| compound | space group | case | functional | remark | result |
|---|---|---|---|---|---|
| CuZn(110)–GaTe monolayer interface | - | - | ML-r²SCAN+rVV10 | - | unrelaxed work of separation 0.44 J/m² |
| GaS | P6₃/mmc | N-for-S substitution (N(S)) | ML-HSE06 | further charges may be stable | transition level above valence band (0/-1) 0.56 eV |
| CaMoN₂ | Pnma | - | ML-r2SCAN | - | bulk modulus 179 GPa |
| LaOF | R3̄m | La vacancy (V(La)) | ML-HSE06 | further charges may be stable | transition level above valence band (0/-1) 1.73 eV |
| amorphous magnesium zirconium aluminum oxynitride (Zr/(Mg+Zr+Al) = 0.37, Al/(Mg+Zr+Al) = 0.25, N/(N+O) = 0.35) | - | - | ML-r²SCAN+rVV10 | a learned potential made the glass | density 4.11 g/cm³ |
| Cu₂HgSiTe₂S₂ | C2 | Li-for-Hg substitution (Li(Hg)) | ML-HSE06 | further charges may be stable | transition level above valence band (0/-1) 0.04 eV |
| Pd₅B₂(100) (C2/c) contact to KBr(100) (Fm3̄m) | - | - | ML-r²SCAN+rVV10 with HSE06 band edges | this method failed a lab check | electron barrier 2.10 eV |
| MoP/Ge(111) Schottky junction | - | - | ML-r2SCAN | - | interface energy 1.31 J/m² |
| Am(IO₃)₃ | P2₁/c | (101̄) surface | ML-PBEsol | - | ionization potential 5.57 eV |
| Co₂AgGe | Fm3̄m | (111) surface | ML-PBEsol | - | work function 4.40 eV |
| Ce₃YZn₁₄Sn₂ | P4₂/mmc | - | ML-r2SCAN | - | estimated band gap 0.00 eV |
| amorphous Sc97La3 oxide | - | - | ML-r2SCAN | a learned potential made the glass | static dielectric constant 20.5 |
| MgCdBe₂S₄ | Pc | - | ML-r²SCAN and r²SCAN+rVV10 | - | static permittivity 7.8 |
| HgZnSeTe | R3m | (11-20) surface | ML-r²SCAN+rVV10 | - | ionization potential 5.43 eV |
| Ba₄Hf₃O₁₀ | P31c | - | ML-r²SCAN+rVV10 | without LO-TO splitting | top optical phonon 773 cm⁻¹ |
| Nd8CoAl7O24 | P-1 | - | ML-HSE06 | - | energy of formation -3.29 eV per atom |